Estimates, from a fitted model

# ML-estimated band gap [electron volts]; ML-estimated static dielectric constant
WO2.8F0.2: 3.2, 54
W2MnCrO8: 2.1, 17.4
KAl0.2W1.8O6: 3.4, 25.1
Ba3Y2(AsS4)4: 2.5, 11.3
Bi3Si2S8F (C2/c, No. 15): 1.5, 42.7
NbYSr2Se6: 1.1, 24.3
RbKIn8Se13: 1.9, 11.3
Sm0.2Y0.8O1.4H0.2: 4.7, 18.6
Bi1.84As0.16Se3: 0.57, 95
Li3B5SeO8: 5.5, 6.4
Ag2RbS6Te: 2.0, 11.5
Cmcm KHo2Ag3Te5: 1.3, 15.4
Zn0.25Fe0.75In2Se4: 1.4, 11.3
Yb(InS2)3: 1.3, 17.8
H12I2O13: 4.2, 5.9
AgScSrS3: 2.3, 16.6